Rough figures, taken from calculations and perturbed at random.

The short answer is that the approximate HSE06 interfacial segregation energy (Si bulk reference) for B in place of Ge or Si at the interface of Si0.5Ge0.5 on Si(110) (1.19×10¹⁴ per cm²) (remark: the alloy is an ordered stand-in) is -0.2 eV.
Approximate r²SCAN interfacial segregation energy (Si bulk reference) for Br_i at the Si/Si₀.₇₅Ge₀.₂₅(001) heterointerface (areal density 0.83 × 10¹⁴ cm⁻²) (remark: the alloy is an ordered stand-in): about 0.0 eV.
The approximate r²SCAN number for the dopant energy at the interface relative to that in bulk GaAs of Al in place of Ga or In at the interface of In0.25Ga0.75As on GaAs(001) (0.78×10¹⁴ per cm²) is -0.1 eV.
Entry for an interfacial Mn impurity occupying the Al, Ga or In site in the In₀.₅Al₀.₅As-on-In₀.₅Ga₀.₅As(001) heterostructure (areal density 1.44 × 10¹⁴ cm⁻²): approximate r²SCAN dopant energy at the interface relative to that in bulk In₀.₅Ga₀.₅As = 0.05 eV.
Approximate r²SCAN | Si in place of Al, Ga or In at the interface of In0.5Al0.5As on In0.5Ga0.5As(001) (1.44×10¹⁴ per cm²) | dopant energy at the interface relative to that in bulk In₀.₅Al₀.₅As | about -0.2 eV
Modelling Al substituting for Ge or Si at the Si/Si₀.₇₅Ge₀.₂₅(001) interface (areal density 1.66 × 10¹⁴ cm⁻²) (remark: the alloy is an ordered stand-in) with approximate HSE06, one finds that the dopant energy at the interface relative to that in bulk Si₀.₇₅Ge₀.₂₅ is -0.01 eV.
The dopant energy at the interface relative to that in bulk Si₀.₅Ge₀.₅ for interstitial F at the Si₀.₅Ge₀.₅/Si(111) interface (areal density 1.95 × 10¹⁴ cm⁻²) (remark: the alloy is an ordered stand-in), according to approximate r²SCAN, is 0.00 eV.
Entry for interstitial F at the Si₀.₇₅Ge₀.₂₅/Si(110) interface (areal density 0.6 × 10¹⁴ cm⁻²) (remark: the alloy is an ordered stand-in): approximate r²SCAN interfacial segregation energy (Si bulk reference) = -0.05 eV.
Approximate r²SCAN predicts the interfacial segregation energy (Si bulk reference) for Sb substituting for Ge or Si at the Si/Si₀.₇₅Ge₀.₂₅(001) interface (areal density 1.66 × 10¹⁴ cm⁻²) (remark: the alloy is an ordered stand-in) to be about 0.0 eV.
